Machine-learning estimates, not calculations

Substitutional La on the Ga sublattice beside Cl on the O site in β-Ga2O3 was studied in ML-HSE06, where its binding energy (attraction positive) for Cl_O(+1) + La_Ga(0) → Cl_O–La_Ga(+1) equals 0 eV.
Migration of interstitial tantalum in La2O3 (space group P-3m1) (hexagonal, charge +3) was studied in ML-r2SCAN, where its migration barrier equals 1.7 eV.
Within ML-predicted HSE06, a nearest-neighbor pair of a chromium interstitial and substitutional bromine on the oxygen sublattice in monoclinic HfO2 (remark: shallow levels aren't counted) is found to have an energy of the +1/0 transition below the conduction band bottom of 1.14 eV.
Within ML-HSE06, the Ti_Sc substitutional defect immediately neighbouring a single As atom replacing O in cubic Sc2O3 (space group Ia-3) is found to have a binding energy of the complex formed via As_O(+3) + Ti_Sc(+1) → As_O–Ti_Sc(+4) of 0.01 eV.
Within ML-HSE06, a K atom at an interstitial site paired with interstitial Na in α-quartz SiO2 (space group P3221) is found to have a stabilization energy of the pair in K_i(-1) + Na_i(+1) → K_i–Na_i(0) of 1.94 eV.
A complex of Ge at a Cd site and interstitial Na in cubic CdTe was studied in ML-predicted HSE06, where its binding energy (positive if they attract) (between neutral defects) equals 0.24 eV.
Within ML-HSE06, In replacing a Zr atom next to a H_i interstitial in monoclinic ZrO2 is found to have a pair binding energy at total charge -2 of -0.08 eV.
Within surrogate HSE06, the Si_C-V_C complex in 4H-SiC is found to have a binding energy (positive if they attract) (Fermi level at the valence band's top) of 0.51 eV.
Within surrogate HSE06, Ag substituting for Al in the first coordination shell of F at a site normally held by O in α-Al2O3 (remark: shallow levels aren't counted) is found to have a position of the +1/0 level above the VBM of 0.83 eV.
Interstitial Mn next to interstitial O in C (space group Fd-3m) was studied in surrogate HSE06 (remark: shallow levels aren't counted), where its transition level above valence band (0/-1) equals 3.55 eV.
Y substituting for In with W on the Zn sublattice as its nearest neighbour in InGaZnO4 (space group P2/m) (an ordered alloy) was studied in ML-HSE06 (remark: shallow levels aren't counted), where its distance of the +2/+1 level below the conduction band equals 0.27 eV.
Within ML-estimated HSE06, a complex of an extra, interstitial C atom and an extra, interstitial Cu atom in silicon is found to have a binding energy for E_F pinned at the valence band's top of 0.48 eV.
Within surrogate HSE06, Ti on Zn's site next to a vacancy of Zn in zinc-blende ZnSe (remark: shallow levels aren't counted) is found to have a 0/-1 level below the conduction band minimum of 0.73 eV.
Within ML-HSE06, Si on the Ga sublattice in the first coordination shell of a single Re atom replacing Ga in wurtzite GaN is found to have a E_B (neutral) of 0.74 eV.
Within ML-HSE06, the first-neighbour pair formed by one Fe atom in an interstitial position and the Ti_Ga substitutional defect in zinc-blende GaAs is found to have an energy gain upon Ti_Ga(0) + Fe_i(0) → Ti_Ga–Fe_i(0) of 0.24 eV.
Within ML-estimated HSE06, N at a B site beside a Hf_B substitution in cubic BN is found to have a binding energy (positive if they attract) (Hf_B(+1) + N_B(0) → Hf_B–N_B(+1)) of 1.17 eV.